Rough figures, taken from calculations and perturbed at random.

What does approximate HSE06 give for the E_seg (relative to bulk Al₀.₂₅Ga₀.₇₅N) of Be in place of Al or Ga at the interface of Al0.25Ga0.75N on GaN(0001) (2.85×10¹⁴ per cm²)? 0.0 eV.
Approximate r²SCAN | B in place of Ga or In at the interface of In0.25Ga0.75As on GaAs(001) (0.78×10¹⁴ per cm²) | E_seg (relative to bulk GaAs) | -0.07 eV
Here the E_seg (relative to bulk Al₀.₂₅Ga₀.₇₅N) for the Sn-on-Al or Sn-on-Ga substitutional defect at the interface of Al₀.₂₅Ga₀.₇₅N on (0001) GaN (2.85×10¹⁴ per cm²) is given by approximate HSE06 as -0.13 eV.
[approximate HSE06] The E_seg (relative to bulk GaN) for F as an interstitial at the interface of AlN on GaN(0001) (2.85×10¹⁴ per cm²) is about -0.50 eV.
For the Si/Si₀.₇₅Ge₀.₂₅(001) heterostructure with In replacing an interfacial Ge or Si atom (1.66×10¹⁴ per cm²) (remark: the alloy is an ordered stand-in), we find the approximate HSE06 energy of segregation from the silicon interior to the interface to be -0.20 eV.
The short answer is that the approximate HSE06 E_seg (relative to bulk GaAs) for the B-on-Ga or B-on-In substitutional defect at the interface of In₀.₅Ga₀.₅P on (001) GaAs (1.56×10¹⁴ per cm²) is -0.10 eV.
For the Sn-on-Al or Sn-on-In substitutional defect at the interface of In₀.₅Al₀.₅As on (001) InP (1.43×10¹⁴ per cm²), approximate r²SCAN gives the E_seg (relative to bulk In₀.₅Al₀.₅As) as about -0.03 eV.
The approximate HSE06 E_seg (relative to bulk Si₀.₅Ge₀.₅) for the Si₀.₅Ge₀.₅/Si(110) heterostructure with an interfacial Ge or Si atom replaced by S (1.19×10¹⁴ per cm²) (remark: the alloy is an ordered stand-in) is 0.05 eV.
Within the approximate HSE06 approximation, the E_seg (relative to bulk AlAs) for the In-on-Al or In-on-Ga substitutional defect at the interface of AlAs on (001) GaAs (1.56×10¹⁴ per cm²) takes the value about 0.09 eV.
The approximate r²SCAN value of the E_seg (relative to bulk GaN) for O in place of N at the interface of Al0.25Ga0.75N on GaN(0001) (0.95×10¹⁴ per cm²) is about 0.05 eV.
The short answer is that the approximate r²SCAN E_seg (relative to bulk InP) for the Se-on-As or Se-on-P substitutional defect at the interface of In₀.₅Al₀.₅As on (001) InP (0.72×10¹⁴ per cm²) is about 0.0 eV.
In the approximate HSE06 description of Se in place of N at the interface of Al0.25Ga0.75N on GaN(0001) (2.85×10¹⁴ per cm²), the E_seg (relative to bulk GaN) is 0.02 eV.
Our approximate r²SCAN estimate of the E_seg (relative to bulk Si₀.₇₅Ge₀.₂₅) for the Si/Si₀.₇₅Ge₀.₂₅(001) heterostructure with In replacing an interfacial Ge or Si atom (1.66×10¹⁴ per cm²) (remark: the alloy is an ordered stand-in) is about -0.03 eV.
With exchange and correlation described by approximate HSE06, the E_seg (relative to bulk GaN) for O in place of N at the interface of Al0.25Ga0.75N on GaN(0001) (2.85×10¹⁴ per cm²) is about -0.01 eV.
